Machine-learning estimates, not calculations

| crystal | space group | case | functional | remark | result |
|---|---|---|---|---|---|
| zinc-blende GaAs | F-43m | 1NN complex of W occupying one Ga site with Sn on the Ga sublattice | surrogate HSE06 | - | binding energy (positive if they attract) (Sn_Ga(+1) + W_Ga(+2) → Sn_Ga–W_Ga(+3)) -0.53 eV |
| C | Fd-3m | complex of substitutional Mg on the C sublattice and a Mn_i interstitial | ML-predicted HSE06 | shallow levels aren't counted | ε(0/-1) − E_V 3.64 eV |
| InP | F-43m | vacancy-mediated Cd_In (V_In partner), q = -4, zinc-blende | ML-estimated r2SCAN | - | migration barrier 1.82 eV |
| rutile SnO2 | - | nearest-neighbor pair of N at an O site and As replacing a Sn atom | ML-HSE06 | shallow levels aren't counted | transition level above valence band (+3/+1) 0.66 eV |
| wurtzite GaN | P63mc | In on Ga's site next to interstitial Ni | estimated HSE06 | shallow levels aren't counted | E(+1/0) − E_VBM 1.82 eV |
| BN | F-43m | missing nitrogen atom beside substitutional niobium on the boron sublattice | estimated HSE06 | shallow levels aren't counted | location of ε(+1/0) above the valence band edge 3.13 eV |
| ZrSiO4 | I41/amd | Co_i defect and a single C atom replacing O side by side | ML-HSE06 | shallow levels aren't counted | +2/+1 level relative to the VBM 2.66 eV |
| Si2N2O | Cmc21 | Ru migration by the interstitial mechanism, orthorhombic, charge +2 | ML-estimated r2SCAN | - | migration enthalpy 0.82 eV |
| α-quartz SiO2 | - | nearest-neighbor pair of Sr replacing a Si atom and F in place of one O atom | estimated HSE06 | - | binding energy (positive if they attract) (F_O(+1) + Sr_Si(+1) → F_O–Sr_Si(+2)) 1.67 eV |
| polar orthorhombic HfO2 | - | Ru atom at an interstitial site with charge +4 | ML-r2SCAN | - | migration barrier 3.14 eV |
| θ-Al2O3 | - | I occupying one O site paired with substitutional F on the O site at nearest-neighbour distance | surrogate HSE06 | - | energy gain upon F_O(+1) + I_O(+2) → F_O–I_O(+3) -0.52 eV |
| W | - | Re_W + V_W complex, bcc | ML-predicted r2SCAN | - | kinetic barrier to long-range diffusion 2.07 eV |
| 4H-SiC | P63mc | 1NN complex of the Be_C substitutional defect with an interstitial N atom | estimated HSE06 | - | binding energy (positive if they attract) (Be_C(-1) + N_i(+1) → Be_C–N_i(0)) 2.96 eV |
| wurtzite AlN | - | mobile interstitial Sb, q = +1 | ML-estimated r2SCAN | - | kinetic barrier to long-range diffusion 1.6 eV |
| BeO | - | W in interstitial configuration in charge state +4, wurtzite | ML-r2SCAN | - | migration barrier 2.91 eV |
| ZrO2 | P42/nmc | +3 state of interstitial Fe, tetragonal | surrogate r2SCAN | - | migration barrier 2.21 eV |
| SiGe, ordered as zinc blende (the real alloy is random) | - | B_Si-Pt_Ge pair | ML-HSE06 | - | binding energy (positive if they attract) (B_Si(-1) + Pt_Ge(+1) → B_Si–Pt_Ge(0)) 0.47 eV |
| silicon | - | nearest-neighbour configuration of Ni at an interstitial site and one Au atom in place of a host Si atom | surrogate HSE06 | - | binding energy in the neutral charge state 0.64 eV |
| rock-salt TaC | - | Ta-site In with an adjacent Ta vacancy | ML-r2SCAN | - | migration barrier 5 eV |
| hexagonal La2O3 | P-3m1 | Se occupying one O site in the first coordination shell of a single C atom replacing O | surrogate HSE06 | - | pair binding energy at total charge +2 1.33 eV |
| cubic Y2O3 | - | complex of the Ge_Y substitutional defect and an interstitial Mn atom at nearest-neighbour separation | ML-HSE06 | shallow levels aren't counted | +2/0 ionization level above the VBM 3.22 eV |
| BAs | F-43m | interstitial Si diffusion, zinc-blende, charge -1 | estimated HSE06 | - | kinetic barrier to long-range diffusion 1.37 eV |
| rhombohedral LaAlO3 | R-3c | single Zn atom replacing Al with Nb at a site normally held by La as its nearest neighbour | estimated HSE06 | - | reaction energy gain for Nb_La(+2) + Zn_Al(0) → Nb_La–Zn_Al(+2) 0.39 eV |
| orthorhombic YF3 | - | interstitial Nb atom carrying total charge +5 | ML-predicted r2SCAN | - | energy barrier for diffusion (excluding formation) 2.51 eV |